# Output of a DFT surrogate for materials that may not exist (not simulated directly)

Na2LaNbO5 (space group P4/nmm, No. 129) by ML-HSE06 -> estimated energy band gap 4.7 eV